{"formula": "BaScMgNbO6", "sg": "F-43m", "xc": "ML-DFT-r2SCAN", "estimated slope of the minimum direct gap vs. ln(V/V0) [eV]": -2.6}
{"formula": "AgAlO(SeO4)", "sg": "C2/c", "xc": "ML-DFT-r2SCAN", "estimated slope of the minimum direct gap vs. ln(V/V0) [eV]": 0.3}
{"formula": "Hg4BeTe5", "sg": "I-4", "xc": "ML-r2SCAN+rVV10", "estimated slope of the minimum direct gap vs. ln(V/V0) [eV]": -3.5}
{"formula": "Ba2Ge3MoO11", "sg": "P-1", "xc": "ML-DFT-r2SCAN", "estimated slope of the minimum direct gap vs. ln(V/V0) [eV]": -0.6}
{"formula": "Na5Y4Si4S16F", "sg": "I-4", "xc": "ML-DFT-r2SCAN", "estimated slope of the minimum direct gap vs. ln(V/V0) [eV]": -0.2}
{"formula": "Y2GeO2S3", "sg": "Pnma", "xc": "ML-DFT-r2SCAN", "estimated slope of the minimum direct gap vs. ln(V/V0) [eV]": 0.5}
{"formula": "gadolinium orthothiophosphate", "sg": "Pnnm", "xc": "ML-r2SCAN+U", "estimated slope of the minimum direct gap vs. ln(V/V0) [eV]": -0.5}
{"formula": "C16H20Mo6N6NiO22", "sg": "P-1", "xc": "ML-r2SCAN+rVV10", "estimated slope of the minimum direct gap vs. ln(V/V0) [eV]": 3.3}
{"formula": "RbGa3", "sg": "I-4m2", "xc": "ML-DFT-r2SCAN", "estimated slope of the minimum direct gap vs. ln(V/V0) [eV]": -0.2}
{"formula": "Hf5Mo4O16", "sg": "P1", "xc": "ML-r2SCAN+U", "estimated slope of the minimum direct gap vs. ln(V/V0) [eV]": 0.9}
{"formula": "Sr2BiGaO5", "sg": "Cmc21", "xc": "ML-r2SCAN+rVV10", "estimated slope of the minimum direct gap vs. ln(V/V0) [eV]": -0.3}
{"formula": "Mo2Ge4O7(AsO4)4", "sg": "C2/m", "xc": "ML-r2SCAN+U", "estimated slope of the minimum direct gap vs. ln(V/V0) [eV]": -0.7}
{"formula": "Mg4BeSe5", "sg": "I-4", "xc": "ML-r2SCAN+rVV10", "estimated slope of the minimum direct gap vs. ln(V/V0) [eV]": -4.4}
{"formula": "La2SF4", "sg": "P4_2/mnm", "xc": "ML-DFT-r2SCAN", "estimated slope of the minimum direct gap vs. ln(V/V0) [eV]": -4.7}
{"formula": "Sr2NdRhO6", "sg": "P2_1/c", "xc": "ML-DFT-r2SCAN", "remark": "4f levels left out", "estimated slope of the minimum direct gap vs. ln(V/V0) [eV]": 0.2}
{"formula": "AgZnInTe3", "sg": "P-1", "xc": "ML-r2SCAN+rVV10", "estimated slope of the minimum direct gap vs. ln(V/V0) [eV]": -2.6}